Estimates, from a fitted model

# ML-estimated heat of formation [eV/atom]; ML-estimated bulk modulus [GPa]; ML-estimated characteristic Debye temperature [kelvin]
Cs2TcCl6 | -1.67, 13.2, 140
Nb2O4.7N0.3 | -2.70, 169, 480
TlAg₉O₅ | -0.22, 66, 160
Li₂S₂O₇ | -1.88, 28.3, 400
Rb₂ZnSiO₄ | -2.48, 62, 330
Sn₀.₁Hf₀.₉₁₅S₂ | -1.67, 40.0, 230
NiH4I2O2 | -0.79, 19.4, 200
CeSn | -0.82, 58, 210